Neural-network predictions for real and hypothetical materials

Formula & Space group & System & Theory & Remark & Result \\
\hline
AgNbO3/CaTi0.5Zr0.5O3 interface on a (001) SrTiO3 substrate & - & - & an ML model of a dielectric-dependent hybrid + spin-orbit coupling & this method failed a lab check & valence band offset ΔE_v (positive if lower in CaZr0.5Ti0.5O3) 1.2 eV \\
amorphous Ga0.6Sn0.4O1.24N0.31/Si gate stack & - & - & ML-r²SCAN with hybrid band edges & a learned potential made the glass; this method failed a lab check & conduction band offset ΔE_c (positive if lower in Si) -0.9 eV \\
RbEu(NH2)3 & C2/c & - & ML-r2SCAN meta-GGA & - & shear modulus 9 GPa \\
Nb3Sn deposited on diamond(001) & - & - & ML-r²SCAN with HSE06 band edges & this method failed a lab check & n-type barrier height 3.9 eV \\
MoW2N5 & Pc, #7 & (111)-oriented surface & ML-r²SCAN+rVV10 & - & work function φ 5.1 eV \\
BaZn2F6 & P-31m, #162 & - & ML-r²SCAN+U, with HSE06's ε∞ & - & static dielectric constant κ 8 \\
Ca3Te2O & Immm, #71 & - & ML-r²SCAN+rVV10 & - & incompressibility 49 GPa \\
Cr4NbMnMgTe4Se4 & P3m1, #156 & - & ML-r2SCAN meta-GGA & without LO-TO splitting & highest Γ-point phonon frequency 289 1/cm \\
Al2GaSb3 & Cmc2_1, #36 & point defect Cl_i & an ML model of the study of a defect (r²SCAN+rVV10, against HSE06's band edges) & further charges may be stable & defect formation energy at mid-gap under the most favorable growth conditions 2.4 eV \\
CoSc3K4O8 & Pca2_1, #29 & temperature: 300 & ML-r2SCAN meta-GGA & - & mean κ_lat at room temperature with no phonon–isotope scattering (r2SCAN phonon BTE) 2.3 W m⁻¹ K⁻¹ \\
CuHgO5S & C2/c, #15 & - & ML-r2SCAN meta-GGA & - & optical dielectric constant 4.0 \\
NaTaO3/BaTiO3 interface on a (001) KNbO3 substrate & - & - & an ML model of a dielectric-dependent hybrid + spin-orbit coupling & this method failed a lab check & valence band offset ΔE_v (positive if lower in BaTiO3) -0.4 eV \\
Tc3Ru electrode on amorphous SiO2 & - & - & ML-r2SCAN meta-GGA & a learned potential made the glass; this method failed a lab check & effective workfunction Φ_eff 4.2 eV \\
AgNa5P6O18 & P1, #1 & - & ML-r²SCAN+rVV10 & - & shear modulus 22 GPa \\
amorphous Zr0.6La0.4O1.8 on In2AsP & - & - & ML-r²SCAN with hybrid band edges & a learned potential made the glass; this method failed a lab check & conduction band offset ΔE_c (positive if lower in In2AsP) 2.8 eV \\
amorphous Si0.58Ba0.35Y0.07O1.039N0.384 & - & - & ML-r2SCAN meta-GGA & a learned potential made the glass & ΔE_f -2.6 eV atom⁻¹ \\
WSc2O6 & P2_12_12_1, #19 & - & ML-r2SCAN meta-GGA & - & E_form -3.2 eV atom⁻¹ \\
amorphous 61SrO·20TiO2·19SiO2 & - & - & ML-r²SCAN+rVV10 & a learned potential made the glass & energy of formation -3.3 eV atom⁻¹ \\
Bi6Nb14Zr10S7 & P3m1, #156 & (0001)-oriented surface & ML-r2SCAN meta-GGA & - & work function φ 3.9 eV \\
AuPb2 on O-terminated diamond(001) & - & - & ML-r²SCAN with HSE06 band edges & this method failed a lab check & n-type barrier height 2.9 eV \\
AgPdCaSc & R3m, #160 & - & ML-r2SCAN meta-GGA & - & plasma frequency 4.5 eV \\
AlGeTe & P21 & - & ML-r²SCAN+rVV10 & - & shear modulus 20 GPa \\
TiN(001) bonded to MgCO3(10−14) & - & - & ML-r²SCAN+rVV10 with HSE06 band edges & - & n-type barrier height 1.4 eV \\
Ti2CP & P6_3/mmc, #194 & - & ML-r2SCAN meta-GGA & - & incompressibility 194 GPa \\